# ML estimates for known or invented materials

1. ScB12/ZnO (10-10) Schottky contact: ML-r²SCAN with HSE06 band edges (remark: this method failed a lab check) electron injection barrier -0.3 eV
2. ErZn12/β-Ga2O3 (100) Schottky contact: ML-r²SCAN with HSE06 band edges (remark: this method failed a lab check; 4f levels left out) electron injection barrier 0.2 eV
3. CoSn2 on InGaP2(001): ML-r²SCAN with HSE06 band edges (remark: this method failed a lab check) electron injection barrier 0.9 eV
4. W2B/Ga2AsSb (110) Schottky contact: ML-r²SCAN with HSE06 band edges (remark: this method failed a lab check) electron injection barrier 0.0 eV
5. TiNi3/SiGe (110) Schottky contact: ML-r²SCAN with HSE06 band edges (remark: this method failed a lab check) electron injection barrier 0.6 eV
6. NbRh/6H-SiC (0001) Schottky contact: ML-r²SCAN with HSE06 band edges (remark: this method failed a lab check) electron injection barrier 0.9 eV
7. TiC on diamond(001): ML-r²SCAN with HSE06 band edges (remark: this method failed a lab check) electron injection barrier 3.9 eV
8. Sc5Si3/Si (111) Schottky contact, with Pt segregation: ML-r²SCAN with HSE06 band edges (remark: this method failed a lab check) electron injection barrier 0.2 eV
9. Ti2AlC/N-terminated diamond (100) Schottky contact: ML-r²SCAN with HSE06 band edges (remark: this method failed a lab check) electron injection barrier 3.6 eV
10. YRh2/Si (110) Schottky contact: ML-r²SCAN with HSE06 band edges (remark: this method failed a lab check) electron injection barrier 0.5 eV
11. NbRh3 on AlN(10-10): ML-r²SCAN with HSE06 band edges (remark: this method failed a lab check) electron injection barrier 3.0 eV
12. VNi3/ZnO (0001) Schottky contact: ML-r²SCAN with HSE06 band edges (remark: this method failed a lab check) electron injection barrier -0.7 eV
13. Hf2Cu on InAlP2(001): ML-r²SCAN with HSE06 band edges (remark: this method failed a lab check) electron injection barrier 1.0 eV
14. TaSn2/β-Ga2O3 (001) Schottky contact: ML-r²SCAN with HSE06 band edges (remark: this method failed a lab check) electron injection barrier 0.4 eV
15. AuGa/c-BN (110) Schottky contact: ML-r²SCAN with HSE06 band edges (remark: this method failed a lab check) electron injection barrier 2.3 eV
16. Nb3Sn/Si (100) Schottky contact: ML-r²SCAN with HSE06 band edges (remark: this method failed a lab check) electron injection barrier 0.3 eV
17. HfW2/InGaAs2 (001) Schottky contact: ML-r²SCAN with HSE06 band edges (remark: this method failed a lab check) electron injection barrier -0.1 eV
18. Zr3In on 3C-SiC(110): ML-r²SCAN with HSE06 band edges (remark: this method failed a lab check) electron injection barrier 0.4 eV
19. Mo3Si on AlGaSb2(110): ML-r²SCAN with HSE06 band edges (remark: this method failed a lab check) electron injection barrier 0.4 eV
20. Ti3Cu4 on CdS(10-10): ML-r²SCAN with HSE06 band edges (remark: this method failed a lab check) electron injection barrier 0.1 eV
21. YIn3/6H-SiC (000-1) Schottky contact: ML-r²SCAN with HSE06 band edges (remark: this method failed a lab check) electron injection barrier 2.1 eV
22. TaMoN/AlN (000-1) Schottky contact: ML-r²SCAN with HSE06 band edges (remark: this method failed a lab check) electron injection barrier 2.3 eV
23. LaC2/β-Ga2O3 (001) Schottky contact: ML-r²SCAN with HSE06 band edges (remark: this method failed a lab check) electron injection barrier 0.0 eV
24. Pt7Cu/InAlAs2 (001) Schottky contact: ML-r²SCAN with HSE06 band edges (remark: this method failed a lab check) electron injection barrier 0.6 eV